Machine-learning estimates (not calculations):

We ran ML-r²SCAN on an amorphous SiO2/HfO2 gate stack with 75% Sc–25% Ti oxide dipole layer (remark: a learned potential made the glass; this method failed a lab check; the HfO2 is largely crystalline) and found that its ΔV_T is -0.080 V.
When amorphous SiO2/HfO2 with an oxide layer of 50% Sc and 50% Po is calculated with ML-r²SCAN (remark: a learned potential made the glass; this method failed a lab check; the HfO2 is largely crystalline), the ΔV_T is -0.675 V.
We ran ML-r²SCAN on an amorphous SiO2/HfO2 gate stack with 50% Bi–50% Tc oxide dipole layer (remark: a learned potential made the glass; this method failed a lab check; the HfO2 is largely crystalline) and found that its ΔV_T is -0.451 V.
When an amorphous SiO2/HfO2 gate stack with 50% Rb–50% Sr oxide dipole layer is calculated with ML-r²SCAN (remark: a learned potential made the glass; this method failed a lab check; the HfO2 is largely crystalline), the ΔV_T is -1.766 V.